Machine-learning estimates, not calculations

formula; method; remark; work of separation [J/m²]
cubic FeNi3(100)/orthorhombic calcium hydride (001) interface; ML-estimated r²SCAN+rVV10; this method failed a lab check: work of separation; 1.8
rhombohedral molybdenum diboride (10-11)/Co2Si-type dinickel germanide (100) interface; ML-estimated r²SCAN+rVV10; -; 3.89
cubic BaMoO3(110)/tetragonal pentatantalum trisilicide (110) interface; ML-estimated r²SCAN+rVV10; -; 2.55
rhombohedral germanium telluride (11-20)/loellingite iron diarsenide (010) interface; ML-estimated r²SCAN+rVV10; -; 0.72
Cu3Au-type HfIr3(111)/rhombohedral alumina(0001) interface; ML-estimated r²SCAN+rVV10; this method failed a lab check: work of separation; 2.15
orthorhombic perovskite SrNbO3(010)/hexagonal tungsten mononitride (10-10) interface; ML-estimated r²SCAN+rVV10; -; 2.78
rhombohedral nickel subsulfide (10-11)/cubic rubidium hexachlorostannate (110) interface; ML-estimated r²SCAN+rVV10; this method failed a lab check: work of separation; 0.32
β-Co(110)/rhombohedral CaMgC2O6(10-11) interface; ML-estimated r²SCAN+rVV10; this method failed a lab check: work of separation; 0.6
P6/mmm VB2(10-11) on P3121 IrGe4(0001); ML-estimated r²SCAN+rVV10; -; 2.34
tetragonal ditantalum boride (101)/hexagonal molybdenum ditelluride (0001) interface; ML-estimated r²SCAN+rVV10; this method failed a lab check: work of separation; 1.43
tetragonal tin dioxide (101)/monoclinic CaGa4O7(100) interface; ML-estimated r²SCAN+rVV10; -; 2.19
Fm-3m ThN(100) on P63/mmc Co(10-10); ML-estimated r²SCAN+rVV10; -; 3.01
hexagonal Ti2InN(10-10)/hexagonal niobium diselenide (0001) interface; ML-estimated r²SCAN+rVV10; -; 1.38
hexagonal PtSb(10-10)/tetragonal MgAs4(100) interface; ML-estimated r²SCAN+rVV10; this method failed a lab check: work of separation; 0.82
Fd-3m ZnGa2O4(100) on P4/nmm PrOBr(001); ML-estimated r²SCAN+rVV10; -; 1.12
Pa-3 PdAs2(100) on F-43m ZnTe(100); ML-estimated r²SCAN+rVV10; this method failed a lab check: work of separation; 0.72
cubic zinc aluminate (111)/monoclinic ScAl3N4(010) [wurtzite (11-20)] interface; ML-estimated r²SCAN+rVV10; -; 2.69
hexagonal titanium diboride (10-11)/hexagonal magnesium(0001) interface; ML-estimated r²SCAN+rVV10; -; 2.25
cubic SrHg(111)/bct indium(101) interface; ML-estimated r²SCAN+rVV10; -; 1.29
orthorhombic Nb2B3(010)/tetragonal CuBSe2(101) interface; ML-estimated r²SCAN+rVV10; this method failed a lab check: work of separation; 2.81
Pm-3m SrHg(100) on I4/mmm La2O2Te(101); ML-estimated r²SCAN+rVV10; this method failed a lab check: work of separation; 0.77
3C-Ag(100)/monoclinic Ag2SiS3(001) interface; ML-estimated r²SCAN+rVV10; this method failed a lab check: work of separation; 0.9
B2 LiTl(110)/D8m pentatungsten trisilicide (110) interface; ML-estimated r²SCAN+rVV10; -; 2.18
CrB-type tantalum monoboride (010)/orthorhombic Pt3Ge2(100) interface; ML-estimated r²SCAN+rVV10; -; 4.69